# Surrogate-model predictions for possibly hypothetical materials (not simulated directly)

With ML-r²SCAN, we obtain for Zr₂Ta₁₀Ti₂IrRh (No. 123) an ωp,min of 3.0 eV.

Calculations on Ta₂Pd₈Ga (No. 71) with ML-r²SCAN yield an ωp,min of 1.9 eV.

With ML-r²SCAN, we obtain for V4WMn5 (P4/mmm) an ωp,min of 3.2 eV.

Calculations on Ta3NbTe6Pt2 (P-1) with ML-r2SCAN+rVV10 yield an ωp,min of 1.2 eV.